A machine-learned model estimated all of the following values to approximate the stated functional; they are not calculations or measurements. Some random noise has been added.

Note on Cr substituting for Cd next to a vacancy left by a missing Cd atom in CdTe (F-43m): neutral complex binding energy with ML-predicted HSE06 is 1.1 eV.
The ML-predicted HSE06 number for the complex binding energy (sum of the two neutral formation energies minus that of the neutral pair) of a pair of adjacent defects in rutile TiO2 comprising interstitial Mn and a vacancy on the Ti sublattice is about 7.5 eV.
ML-predicted HSE06 | the 1NN complex of the Zn_i defect with one Zr atom in an interstitial position in bixbyite Y2O3 | binding energy (energy released when two neutral defects form a neutral pair) | 0.67 eV
Entry for the 1NN complex of an extra C atom between lattice sites with substitutional Fe on the Si site in α-quartz SiO2: ML-predicted HSE06 neutral binding energy (referenced to the two isolated neutral defects, positive if pairing is favoured) = 3.21 eV.
With exchange and correlation described by ML-predicted HSE06, the binding energy (separated minus paired, all defects neutral) for C containing a substitutional Al atom and the Cl interstitial as nearest neighbours is 3.3 eV.
For the binding energy (separated minus paired, all defects neutral) for an interstitial F atom adjacent to a single C interstitial in Al2O3 (C2/m), the ML-predicted HSE06 value is 3.90 eV.
The pair dissociation energy (energy needed to split the neutral pair into isolated neutral defects) for one Ni atom in an interstitial position as a nearest neighbour of La on the In sublattice in In0.5Ga0.5As, with In and Ga in alternate (001) planes (the real alloy is mostly random), according to ML-predicted HSE06, is about 0.7 eV.
ML-predicted HSE06 predicts the complex binding energy (sum of the two neutral formation energies minus that of the neutral pair) for Hf occupying one Sn site next to W occupying one Sn site in rutile SnO2 to be 0.74 eV.
For cubic BN containing substitutional Cr on the B site and a single Co atom replacing B as nearest neighbours, we find the ML-predicted HSE06 pair binding strength (energy by which the neutral pair lies below its separate neutral constituents) to be 1.5 eV.
For the defect-pair binding energy (all species neutral, positive for attraction) for Ca substituting for Te next to the P-on-Mo substitution in monolayer MoTe2, the ML-predicted HSE06 value is 2.09 eV.
Using ML-predicted HSE06, we find that the binding energy for interstitial Ag trapped at the V_Hf defect in monoclinic HfO2 (remark: all defects neutral) is 7.1 eV.
For reference, the ML-predicted HSE06 pairing energy (isolated neutral defects minus neutral pair, positive if bound) for the B vacancy and substitutional Ge on the B site side by side in cubic BN is 4.74 eV.
The ML-predicted HSE06 value of the pair binding energy for the 1NN complex of one Co atom in place of a host Zn atom with a single Fe atom replacing Zn in zinc-blende ZnTe (remark: all defects neutral) is 0.55 eV.
With the ML-predicted HSE06 functional, the binding energy (energy released when two neutral defects form a neutral pair) for a single F atom replacing As and an interstitial Na atom on neighbouring sites in zinc-blende BAs works out to 3.3 eV.
Entry for a defect pair in ZrSiO4 with an interstitial Mo atom next to the Bi-on-O substitution: ML-predicted HSE06 defect-pair binding energy (all species neutral, positive for attraction) = 3.88 eV.
What does ML-predicted HSE06 give for the pair binding energy of a single Hf atom replacing Ti in the first coordination shell of N on the O sublattice in TiO2 (P42/mnm) (remark: all defects neutral)? about 0.2 eV.
